Estimated by a model fitted to DFT

Compound & Functional & Work of separation [J/m²] \\
\hline
CsCl-type YbPd(111) covered by orthorhombic V$_{6}$Si$_{5}$(110) & ML-predicted r2SCAN+rVV10 & 3.48 \\
cubic Laves phase NdPt$_{2}$(110) covered by cubic ScPd$_{3}$(100) & ML-predicted r2SCAN+rVV10 & 3.31 \\